* ordered MgTe₀.₂S₀.₈ [Imm2, #44], neutral magnesium-site vacancy (V_Mg), Mg-rich: ML-r²SCAN+rVV10 defect formation energy 4.1 eV
* Sc₃Sb₂AsIr₃ [Pnma, #62], neutral scandium-site vacancy (V_Sc), Sc-rich: ML-r2SCAN defect formation energy 2.9 eV
* IrPd₆Ge [Fm3̄m, #225], neutral iridium-site vacancy (V_Ir), Ir-rich: ML-r2SCAN defect formation energy 0.2 eV
* neodymium dititanate [Fd3̄m, #227], neutral neodymium-site vacancy (V_Nd), Nd-rich: ML-r2SCAN defect formation energy 12.5 eV
* Ni2MnTe3 [Pmmn], neutral Te vacancy, Te-rich: ML-r2SCAN defect formation energy 2.1 eV
* Na₂ThN₂ [P3̄m1, #164], neutral nitrogen-site vacancy (V_N), N-rich: ML-r²SCAN+D4 defect formation energy 3.4 eV
* CsCuWTe₄ [I4̄, #82], neutral copper-site vacancy (V_Cu), Cu-rich: ML-r²SCAN+rVV10 defect formation energy 1.1 eV
* ScAgSn [P3̄m1, #164], neutral tin-site vacancy (V_Sn), Sn-rich: ML-r²SCAN+rVV10 defect formation energy 2.7 eV
* K₂NbCo₂ [Immm, #71], neutral potassium-site vacancy (V_K), K-rich: ML-r2SCAN defect formation energy 0.7 eV
* ScTiSi [P4/nmm, #129], neutral titanium-site vacancy (V_Ti), Ti-rich: ML-r2SCAN defect formation energy 2.8 eV
* AgLiYb₂Hf₄S₁₂ [Cm, #8], neutral sulfur-site vacancy (V_S), S-rich: ML-r2SCAN defect formation energy 0.9 eV
* HfTi₇Se₈O₃₁ [P1, #1], neutral hafnium-site vacancy (V_Hf), Hf-rich: ML-r2SCAN defect formation energy 12.5 eV
* Cu₂MgIn₂S₅ [Cm, #8], neutral indium-site vacancy (V_In), In-rich: ML-r2SCAN defect formation energy 2.5 eV
* Na₄Pd₃RhO₈ [C2/m, #12], neutral oxygen-site vacancy (V_O), O-rich: ML-r2SCAN defect formation energy 2.3 eV
* SrAuGe [P6₃mc, #186], neutral gold-site vacancy (V_Au), Au-rich: ML-r2SCAN defect formation energy 1.4 eV
* SeMoO₆ [P1̄, #2], neutral oxygen-site vacancy (V_O), O-rich: ML-r2SCAN defect formation energy 1.0 eV